According to ML-r2SCAN+rVV10, monolayer PtTe2/Os(10-10) has a work of separation without relaxation of 2.29 J/m2.